Output of a DFT surrogate for materials that may not exist (not calculations).

[ML-r²SCAN] N₃PtTi₄ (I4mm): bulk modulus divided by modulus of rigidity = 2.19